Compound & Theory & Remark & Density ρ [g cm⁻³] \\
\hline
amorphous Hf80Zr11Ta9 oxide & ML-r2SCAN+rVV10 & a learned potential made the glass & 8.96 \\
amorphous In69La12Ca12Al7 oxide & ML-r2SCAN+rVV10 & a learned potential made the glass & 6.14 \\
glassy P$_{0.33}$Si$_{0.31}$Zr$_{0.25}$Hf$_{0.11}$O$_{x}$ & ML-r2SCAN+rVV10 & a learned potential made the glass & 3.61 \\
amorphous Ta48Ti39Bi13 oxide & ML-r2SCAN+rVV10 & a learned potential made the glass & 6.66 \\
glassy Ga$_{0.52}$Ca$_{0.37}$Si$_{0.11}$O$_{x}$ & ML-r2SCAN+rVV10 & a learned potential made the glass & 3.98 \\
glassy SiMgO$_{x}$ (Si:Mg = 81:19) & ML-r2SCAN+rVV10 & a learned potential made the glass & 2.37 \\
glassy Ni–Ge–B (60 at.% Ni, 28 at.% Ge and 12 at.% B) & ML-r2SCAN meta-GGA & a learned potential made the glass & 8.07 \\
glassy Hf$_{0.54}$Nb$_{0.37}$La$_{0.09}$O$_{x}$ & ML-r2SCAN+rVV10 & a learned potential made the glass & 7.15 \\
amorphous Nb88Fe12 oxide & ML-r2SCAN+rVV10 & a learned potential made the glass & 4.26 \\
glassy Sn$_{0.59}$Al$_{0.41}$O$_{x}$ & ML-r2SCAN+rVV10 & a learned potential made the glass & 5.52 \\
amorphous Zr69Au31 oxide & ML-r2SCAN+rVV10 & a learned potential made the glass & 6.65 \\
glassy Ge–As–C (8 at.% Ge, 39 at.% As and 53 at.% C) & ML-r2SCAN+rVV10 & a learned potential made the glass & 4.79 \\
glassy As–Te–S (21 at.% As, 4 at.% Te and 75 at.% S) & ML-r2SCAN+rVV10 & a learned potential made the glass & 2.74 \\
amorphous Si69Zr23Fe8 oxide & ML-r2SCAN+rVV10 & a learned potential made the glass & 2.99 \\
melt-quenched amorphous Zr–Co–B (68 at.% Zr, 20 at.% Co and 12 at.% B) & ML-r2SCAN meta-GGA & a learned potential made the glass & 6.78 \\
glassy Ti$_{0.58}$Si$_{0.32}$Y$_{0.1}$O$_{x}$ & ML-r2SCAN+rVV10 & a learned potential made the glass & 3.48 \\